In place of calculations or measurements, all entries below give a machine-learned model's estimate of what the named method would yield. Some random noise has been added.

In the case of the Ta interstitial adjacent to a Ti interstitial ($\mathrm{Ta_{i}}$–$\mathrm{Ti_{i}}$) in antiferrodistortive strontium titanate, the binding energy (positive if they attract) (between neutral defects) from surrogate HSE is 1.5 eV.
Question: For the Zn–Bi complex (Zn_i–Bi_N) in boron nitride (BN) (F-43m, No. 216), what is the binding energy (positive if they attract) (between neutral defects) in surrogate HSE? Answer: about -1.08 eV.
For the (W(Sc) + Ge(Sc)) complex in C-type scandium oxide, we find the surrogate HSE binding energy (positive if they attract) (between neutral defects) to be 0.50 eV.
The entry for a Mo(i)-S(O) pair in anatase O2Ti records the surrogate HSE Eb (positive = bound) for neutral defects as 0.5 eV.
The entry for a selenium-on-oxygen substitution next to tungsten in an interstitial position ($\mathrm{Se_{O}}$–$\mathrm{W_{i}}$) in α-quartz GeO$_2$ records the surrogate HSE association energy (neutral pair from neutral constituents, isolated defects minus complex) as -1.46 eV.
With the surrogate HSE functional, the E_bind for neutral pair from neutral constituents (energy cost of separating the pair) for the H_{O}-Ni_{La} complex in rhombohedral LaAlO3 (R-3c) works out to about 0.80 eV.
This section concerns Cl$_{As}$-Mn$_{i}$ in CuAu-I ordered GaInAs$_2$ (alloy with ordered site occupancy), whose binding energy (isolated defects minus complex) for neutral pair from neutral constituents in surrogate HSE is about 0.20 eV.
Question: For the (Zn_i + Ag_Sr) complex in tetragonal strontium titanate, what is the binding energy (isolated defects minus complex) for neutral pair from neutral constituents in surrogate HSE? Answer: about 4.8 eV.
For N on O's site next to interstitial Fe in rutile TiO2 (P42/mnm), surrogate HSE gives the binding energy for neutral defects (positive = bound) as 2.37 eV.
The E_bind (neutral pair from neutral constituents, positive means attraction) obtained with surrogate HSE for Zn_i–H_i in 2H-molybdenum disulfide (P63/mmc) is 1.15 eV.
The surrogate HSE data give the binding energy (positive if they attract) (between neutral defects) for a complex of beryllium replacing tin and gold replacing tin in tetragonal tin monoxide as 1.0 eV.
The surrogate HSE prediction for the E_bind for neutral defects (positive = bound) of Ga-site P complexed with a vacant Ga site in Ga1 Sb1 is about 1.22 eV.
Here the E_bind (positive means attraction) for neutral defects for the complex formed by a Mn interstitial and a Co interstitial in InGaZnO4 (P2/m, an ordered alloy) is given by surrogate HSE as about 0.7 eV.
With exchange and correlation described by surrogate HSE, the pair binding energy (> 0 is attractive) for neutral defects for a vacancy–Li defect pair (V_As–Liᵢ) in aluminum arsenide is about 0.8 eV.
